# Predictions of a model fitted to DFT for possibly hypothetical materials

LiCl(001)–Ir(001) interface
functional: ML-r²SCAN+rVV10 with HSE06 band edges
electron barrier: 4.23 eV

SiGe (28.125% Ge)/Si heterojunction (substrate: Ge(110))
functional: ML-HSE06 + spin-orbit coupling
remark: this method failed a lab check
hole barrier from the first layer into the second: 0.14 eV

BN(0001) (P6<sub>3</sub>/mmc) grown on Nb<sub>2</sub>O<sub>5</sub>(100) (C2/c)
functional: ML-r²SCAN+rVV10 with HSE06 band edges
valence offset (film less substrate): 2.17 eV

Hg<sub>3</sub>Ga<sub>2</sub>Se<sub>2</sub>Cl<sub>4</sub>(11-1) surface in C2/m
functional: ML-r2SCAN
ionization energy: 6.56 eV

amorphous Al0.5Dy0.5O1.29N0.14 on 4H-SiC
functional: ML-r²SCAN with hybrid band edges
remark: a learned potential made the glass; this method failed a lab check; 4f levels left out
electron barrier: 0.57 eV

Ta4TiFe3Sb4O24 in C2, (10-1) surface
functional: ML-r2SCAN
surface energy: 0.90 J/m²

FeCuS in Pmn2<sub>1</sub>
functional: ML-r2SCAN
plasma frequency: 1.44 eV

Ti<sub>2</sub>Sn<sub>3</sub>O<sub>10</sub> in Cmm2, tellurium at the oxygen position (Te<sub>O</sub>)
functional: an ML model of the study of a defect (r²SCAN, against HSE06's band edges)
remark: further charges may be stable
defect's formation energy in mid-gap, under the growth that favours it: 2.56 eV

CTe(AsO<sub>4</sub>)<sub>2</sub> in C2/m
functional: ML-r2SCAN
bulk modulus: 31.8 GPa

amorphous Sr38Co62
functional: ML-r2SCAN
remark: a learned potential made the glass; the modulus is about 15% above a fully relaxed glass's
Young's modulus: 35.4 GPa

WIr3 on InP(110)
functional: ML-r2SCAN
interface energy: 1.17 J/m²

InAlAs (25% In)/In<sub>0.125</sub>Al<sub>0.1875</sub>Ga<sub>0.6875</sub>As heterojunction (substrate: GaAs(110))
functional: ML-HSE06 + spin-orbit coupling
remark: this method failed a lab check
electron barrier from the first layer into the second: -0.03 eV